Estimates from a network trained on simulations for real and hypothetical materials (not first-principles results)

When the AlAs–In0.125Ga0.875As0.6875Sb0.3125 heterointerface (substrate: InP(001)) is calculated with ML-HSE06 + SOC (remark: this method failed a lab check), the VBM of the first layer relative to the second layer is -0.74 eV.
When CaCd3Se4 (P-1) is calculated with ML-r²SCAN+rVV10, the predicted bandgap is 1.55 eV.
When IrZnIn (101) (Pnma) is calculated with ML-r2SCAN, the surface energy σ is 1.14 J m⁻².
When Rb2TlNpO6 (I4/mmm) is calculated with ML-r2SCAN, the predicted bandgap is 1.21 eV.
When a-B0.6Ta0.4O1.9 on GaN is calculated with ML-r²SCAN with hybrid band edges (remark: a learned potential made the glass; this method failed a lab check), the CBM of the insulator relative to the semiconductor is 1.90 eV.
When CoZn2 (I4/mmm) is calculated with ML-r2SCAN, the predicted bandgap is 0.00 eV.
When a-MgSiO3 on Ge is calculated with ML-r²SCAN with hybrid band edges (remark: a learned potential made the glass; this method failed a lab check), the CBM of the insulator relative to the semiconductor is 3.57 eV.
When melt-quenched amorphous Fe77P8Te15 is calculated with ML-r2SCAN (remark: a learned potential made the glass; the modulus is about 15% above a fully relaxed glass's), the Young's modulus E is 95 GPa.
When Bi2TeSe2 (R3m) is calculated with ML-r2SCAN, the shear modulus is 15.4 GPa.
When Ca4Bi2O9 (R-3c) is calculated with ML-r2SCAN, the average electron effective mass is 0.54 m_e.
When Be_B in BiB3O6 (P2_1/c) (defect formation energy minimized over growth conditions) is calculated with ML-r²SCAN with HSE06 band edges (remark: further charges may be stable), the formation energy with the Fermi level at midgap is 0.14 eV.
When Sc6BiMoO12 (P-1) is calculated with ML-r²SCAN+U, the average electron effective mass is 2.31 m_e.
We ran ML-r2SCAN on RbYCdCl6 (P-31c) and found that its predicted bandgap is 5.02 eV.
When Y3MnAg3Sn2Pt (Cmm2) is calculated with ML-r2SCAN, the compression modulus is 88 GPa.
When YCuTeS (P2_1/c) is calculated with ML-evGW0, the predicted bandgap is 1.12 eV.
When SrRu2Ge2 (001) (I4/mmm) is calculated with ML-r2SCAN, the surface energy σ is 1.00 J m⁻².